Estimated by a model fitted to DFT

Q: What does ML-estimated r²SCAN give for Se migration by the interstitial mechanism in LaAlO3 [R-3c] (rhombohedral, charge +6)?
A: The migration barrier is 3.22 eV.

Task: estimate the estimated r²SCAN result for cadmium-vacancy-assisted migration of cadmium-site silicon in zinc blende cadmium telluride (neutral).
Answer: migration barrier 1.88 eV

Q: What does ML-predicted r²SCAN give for gallium-vacancy-assisted migration of gallium-site sodium in zinc blende gallium(III) phosphide (-5 charge state)?
A: The migration barrier is 2.18 eV.

Q: What does ML-predicted r²SCAN give for beryllium-vacancy-assisted migration of beryllium-site iron in wurtzite beryllia (neutral)?
A: The migration barrier is 2.31 eV.

Q: What does estimated r²SCAN give for Fe migration by the interstitial mechanism in Al2O3 [C2/m] (θ-phase, charge +2)?
A: The migration barrier is 0.57 eV.

Task: estimate the ML-predicted r²SCAN result for oxygen-vacancy-assisted migration of oxygen-site carbon in monoclinic hafnia (+2 charge state).
Answer: migration barrier 2.36 eV

Q: What does ML-predicted r²SCAN give for interstitial tantalum diffusion in zinc blende ZnSe (neutral)?
A: The migration barrier is 1.14 eV.

Task: estimate the estimated r²SCAN result for phosphorus-vacancy-assisted migration of phosphorus-site carbon in zinc blende indium(III) phosphide (neutral).
Answer: migration barrier 2.24 eV

Task: estimate the surrogate r²SCAN result for interstitial iodine diffusion in diamond-cubic carbon (-1 charge state).
Answer: migration barrier 6.07 eV

Task: estimate the ML-estimated HSE06 result for interstitial chlorine diffusion in bixbyite indium(III) oxide (+3 charge state).
Answer: migration barrier 1.78 eV

Q: What does ML-predicted r²SCAN give for interstitial carbon diffusion in tetragonal stannous oxide (neutral)?
A: The migration barrier is 1.36 eV.

Q: What does ML-predicted r²SCAN give for interstitial tantalum diffusion in bixbyite scandia (+3 charge state)?
A: The migration barrier is 2.32 eV.

Task: estimate the ML-estimated HSE06 result for interstitial platinum diffusion in zinc blende ZnTe (neutral).
Answer: migration barrier 0.57 eV

Task: estimate the ML-predicted HSE06 result for interstitial oxygen diffusion in 3C-silicon carbide (-2 charge state).
Answer: migration barrier 2.97 eV

Task: estimate the surrogate r²SCAN result for rhodium-vacancy-assisted migration of rhodium-site vanadium in fcc rhodium metal.
Answer: migration barrier 1.64 eV

Task: estimate the ML-r²SCAN result for interstitial bromine diffusion in zinc blende boron nitride (+1 charge state).
Answer: migration barrier 2.68 eV

Q: What does surrogate r²SCAN give for interstitial cobalt diffusion in zinc blende aluminum arsenide (neutral)?
A: The migration barrier is 0.42 eV.

Task: estimate the surrogate HSE06 result for titanium-vacancy-assisted migration of titanium-site calcium in rutile titania (-6 charge state).
Answer: migration barrier 1.83 eV

Task: estimate the ML-predicted r²SCAN result for interstitial manganese diffusion in ordered zinc blende SiGe (-1 charge state).
Answer: migration barrier 0.67 eV

Task: estimate the ML-estimated r²SCAN result for interstitial palladium diffusion in α-quartz silicon dioxide (+2 charge state).
Answer: migration barrier 0.58 eV

Task: estimate the surrogate r²SCAN result for interstitial manganese diffusion in β-gallium(III) oxide (+4 charge state).
Answer: migration barrier 1.14 eV

Q: What does ML-r²SCAN give for niobium-vacancy-assisted migration of niobium-site lanthanum in bcc niobium metal?
A: The migration barrier is 1.32 eV.

Task: estimate the surrogate r²SCAN result for Se migration by the vacancy mechanism in CaF2 [Fm-3m] (fluorite-type, on F's site, paired with a vacancy of F, charge -2).
Answer: migration barrier 2.96 eV

Q: What does ML-estimated HSE06 give for As migration by the interstitial mechanism in Si3N4 [P63/m] (β-phase, charge +3)?
A: The migration barrier is 0.3 eV.

Q: What does ML-estimated HSE06 give for boron-vacancy-assisted migration of boron-site tantalum in zinc blende boron arsenide (neutral)?
A: The migration barrier is 4.03 eV.

Task: estimate the surrogate HSE06 result for I migration by the vacancy mechanism in Y2O3 [Ia-3] (bixbyite, on O's site, paired with a vacancy of O, charge -1).
Answer: migration barrier 3.24 eV

Task: estimate the ML-estimated r²SCAN result for Te migration by the interstitial mechanism in Si2N2O [Cmc21] (orthorhombic, charge +1).
Answer: migration barrier 0.78 eV

Task: estimate the surrogate HSE06 result for Pd migration by the interstitial mechanism in AlN [P63mc] (wurtzite, charge +2).
Answer: migration barrier 1.55 eV

Q: What does estimated r²SCAN give for silicon-vacancy-assisted migration of silicon-site lanthanum in fluorite-type cobalt disilicide?
A: The migration barrier is 2.49 eV.

Q: What does surrogate HSE06 give for interstitial palladium diffusion in garnet Y3Al5O12 (+2 charge state)?
A: The migration barrier is 0.98 eV.

Task: estimate the ML-estimated r²SCAN result for interstitial arsenic diffusion in hexagonal lanthana (+1 charge state).
Answer: migration barrier 0.97 eV

Task: estimate the ML-predicted r²SCAN result for silicon-vacancy-assisted migration of silicon-site fluorine in diamond-cubic silicon (-1 charge state).
Answer: migration barrier 1.94 eV